Estimates, from a fitted model

# ML-estimated incompressibility [GPa]; ML-estimated formation enthalpy [eV/atom]; ML-estimated atomic volume [Å³]; ML-estimated shear modulus [GPa]
FeIO | 35.0 -1.05 21 19.6
Mn2N (dimanganese nitride) (space group P-31m, trigonal) | 147 -0.38 10.3 89
Si0.95Al0.05O1.972H0.016 | 66 -3.11 13.2 46.5
Na3SiI4Br3 | 12.2 -1.15 35 4.94
Fe0.51Ni0.49 (space group Fm-3m, cubic) | 167 -0.05 11.5 74
As2Te | 45.8 -0.06 25 25.1
AlTmNi4Gd2 | 89 -0.46 17.9 37.8
Ca2SO5 | 67 -2.72 13.2 30.7
In0.5121Sc0.027Ta3Se4 | 92 -0.80 21 37.4
B2CDyIr2 | 235 -0.59 12.4 78
LiLuO2 | 110 -3.23 12.2 62
TaRuP (space group Pnma, orthorhombic) | 252 -0.83 14.0 124
MoOsAs | 248 -0.15 14.8 106
As4H2O16Pb2Zn3 | 60 -1.50 12.6 29.4
Fe2.25Cr0.75Si | 209 -0.25 11.1 124
Y0.6Sc0.4FeO3 | 178 -2.84 11.2 82